Estimates, from a fitted model

# ML-estimated enthalpy of formation [eV/atom]; ML-estimated Debye temperature [K]; ML-estimated volume per atom [Å³]; ML-estimated polycrystalline bulk modulus [GPa]
KPdPbBr2Cl3, -1.2 138 29.1 18.0
NaSr4B3O9, -3.0 412 13.04 73
Sc6Te5, -1.3 253 25.1 61
manganese triiodide, -0.61 127 36.3 14.7
NaGaF4 (Pnma, no. 62), -3.0 380 12.52 50
indium selenide bromide, -0.8 147 30.2 19.9
Ga6SnTe10, -0.47 187 31.8 29.3
NiIn2, -0.20 268 18.86 94
rhombohedral TbOF, -4.2 409 13.40 141
EuIn11, -0.20 139 26.4 42.1
Cs3Nb5O14, -2.8 343 16.28 77
Cd3NiB, -0.04 263 16.01 94
KH2SNO3, -1.2 309 12.55 21.7
IF2, -1.2 165 19.82 14.9
K7Ir3F19, -2.4 241 15.14 29.5
Rb3PO4, -2.5 248 18.55 36.6